About these data: all values are estimated by a machine-learned model of the named method and are neither calculated nor measured. Some random noise has been added.

ML-estimated HSE06 hybrid DFT pairing energy (neutral pair from neutral constituents, isolated defects minus complex) for a complex of a zirconium atom occupying a silicon lattice site and a manganese interstitial in zinc-blende SiGe (#216, modeled as an ordered alloy): 1.06 eV.
For a Sc-for-Ge substitution neighboring Mn at an interstitial site in zinc-blende SiGe (long-range-ordered alloy), the binding energy of the complex for neutral pair from neutral constituents (positive if bound) expected from ML-estimated HSE06 hybrid DFT is 1.8 eV.
With exchange and correlation described by ML-estimated r2SCAN meta-GGA, the segregation energy for the Ca5Ge3/SiGe (001) interface with a single Fe interstitial (remark: an idealized interface) is -0.94 eV.
ML-estimated r2SCAN meta-GGA predicts the segregation energy for Ta at an interstitial site at the Si (111) face beneath a layer of Mo3Si (remark: an idealized interface) to be about -2.2 eV.
The ML-estimated r2SCAN meta-GGA result for the segregation energy per atom (most stable interface position minus a position inside the semiconductor) of the a-CaO/Si (001) heterointerface hosting one In atom in place of a host Si atom (remark: an idealized interface; a learned potential made the glass) is about -0.3 eV.
The predicted E<sub>b</sub> for neutral defects (> 0 is attractive) for an O<sub>i</sub>-Ni<sub>Ge</sub> pair in zinc-blende SiGe (an ordered alloy), using ML-estimated HSE06 hybrid DFT, is -0.2 eV.
Checked the ML-estimated r2SCAN meta-GGA bulk-to-interface segregation energy for substitutional Te at the Bi/Ge (111) interface (remark: an idealized interface) and got about -1.7 eV.
Entry for the Ni (001)/rock salt-type VC (001) interface after the addition of 10.4 atoms/nm² of N (remark: not checked against measurements): ML-estimated r2SCAN meta-GGA work of separation (relaxed, with the impurity staying on whichever surface gives the lower energy) = about 1.08 J/m².
Within ML-estimated r2SCAN+rVV10, the interfacial work of separation for Ta (110) on bixbyite-type Sc2O3 (110) with Zr at a dose of 1.3e15 cm^-2 trapped beneath the film (remark: this method failed a lab check: a work of adhesion's change between two substrates) comes to 1.92 J/m².
